| Compound | Symmetry | Method | Shear modulus [GPa] |
|---|---|---|---|
| Y4Ta2PdPtW4Au4 | P4/mmm | ML-DFT-r2SCAN | 58 |
| Ru4Ga3ZnSc24 | Pbam | ML-DFT-r2SCAN | 35.9 |
| Y4HfBa | P6/mmm | ML-DFT-r2SCAN | 21.6 |
| Ir2DySi2 | Cm | ML-DFT-r2SCAN | 89 |
| Ba3SSe2 | Immm | ML-r2SCAN+rVV10 | 24.4 |
| PdV2S5 | C2/m | ML-DFT-PBEsol | 23.4 |
| InAuP2 | C2/m | ML-DFT-r2SCAN | 31.2 |
| ZnSrS2 | Pnma | ML-DFT-r2SCAN | 26.7 |
| Cu2PtIr9 | P4/mmm | ML-DFT-r2SCAN | 152 |
| GaRh63 | Fmm2 | ML-DFT-r2SCAN | 145 |
| In2Ti7Ta2N8 | Cm | ML-DFT-r2SCAN | 116 |
| Ag2CrRb2 | P321 | ML-r2SCAN+rVV10 | 6.7 |